crystal & space group & case & theory & remark & transition level above valence band (0/-1) [eV] \\
\hline
CaZrAs2O8 & I-4m2 & C on O's site & ML-HSE06 hybrid DFT & further charges may be stable & 3.87 \\
CeFe4P12 & Im-3 & Si on P's site & ML-r²SCAN with HSE06 band edges & further charges may be stable & 0.05 \\
V₃Mg₂NaC₃O₁₅ & No. 109 & Vac_C & ML-r²SCAN with HSE06 band edges & further charges may be stable & 1.96 \\
kotoite-type Ni₃B₂O₆ & - & Bᵢ & ML-r²SCAN with HSE06 band edges & further charges may be stable & 3.79 \\
Sr2CaTeAs2W2O16 & P-1 & interstitial H & ML-r²SCAN with HSE06 band edges & further charges may be stable & 3.79 \\
Be₃ZnTe₄ & No. 215 & Ni_Be & ML-HSE06 hybrid DFT & further charges may be stable & 1.20 \\
InAgTeSe & No. 9 & N_Se & ML-r²SCAN+rVV10 with HSE06 band edges & further charges may be stable & 0.02 \\
In₂Cd₂Se₅ & No. 5 & Li_Cd & ML-r²SCAN+rVV10 with HSE06 band edges & further charges may be stable & 0.25 \\
Mn₃Lu₄O₁₂ & No. 2 & Nb_Mn & ML-HSE06 hybrid DFT & further charges may be stable & 2.80 \\
CoAs₃ & No. 204 & Ge_As & ML-r²SCAN with HSE06 band edges & further charges may be stable & 0.00 \\
MgNa₂Te₂ & No. 72 & V_Mg & ML-HSE06 hybrid DFT & further charges may be stable & 0.87 \\
CsBC₃BrF₉ & No. 198 & K_C & ML-HSE06 hybrid DFT & further charges may be stable & 2.93 \\
Ag2ZrV5Te8 & P-1 & Ni on Ag's site & ML-HSE06 hybrid DFT & further charges may be stable & 0.80 \\
SnAl₄BeS₉ & No. 14 & Sn_S & ML-HSE06 hybrid DFT & further charges may be stable & 1.98 \\
BaZnSi₂O₆ & No. 150 & N_O & ML-HSE06 hybrid DFT & further charges may be stable & 2.10 \\
SnHgAg₂SeS₃ & No. 8 & C_S & ML-r²SCAN+rVV10 with HSE06 band edges & further charges may be stable & 0.62 \\